# Learned estimates of DFT results for possibly hypothetical materials (not calculations)

With ML-r²SCAN, we obtain for TmAsO$_4$ in C2/c an ε(0) of 11.6.
With ML-r2SCAN and r2SCAN+rVV10, we obtain for C$_{12}$H$_{18}$N$_8$O$_2$ in P$\bar{1}$ an ε(0) of 4.06.
With ML-r²SCAN, we obtain for ZrHfO4 in Cmmm an ε(0) of 31.8.
Calculations on Sr$_5$SnSe$_6$ in C2/m with ML-r2SCAN and r2SCAN+rVV10 yield an ε(0) of 20.3.
With ML-r²SCAN, we obtain for LaAlTeO$_6$ in P$\bar{6}$c2 an ε(0) of 11.7.
With ML-r²SCAN, we obtain for Rb$_2$LiPO$_4$ in Cmc2$_1$ an ε(0) of 6.7.
With ML-r2SCAN and r2SCAN+rVV10, we obtain for La$_3$ScS$_6$ in R$\bar{3}$ an ε(0) of 14.1.
Calculations on W3Si2O13 in R-3 with ML-r²SCAN yield an ε(0) of 18.6.
Calculations on YCuMnO$_4$ in P2/m with ML-r²SCAN yield an ε(0) of 15.6.
With ML-HSE06, we obtain for Y$_2$ZrO$_5$ in Pnma an ε(0) of 18.5.
Calculations on FrGeCl$_3$ in R3m with ML-r2SCAN and r2SCAN+rVV10 yield an ε(0) of 10.7.
With ML-r²SCAN, we obtain for Rb$_2$CuClF$_3$ in Aea2 an ε(0) of 6.14.